Surrogate-model predictions

When the 1NN complex of an extra Fe atom between lattice sites with the P_Se substitutional defect in zinc-blende ZnSe is calculated with estimated HSE06, the charge-conserving binding energy for P_Se(-1) + Fe_i(+2) → P_Se–Fe_i(+1) is 1.38 eV.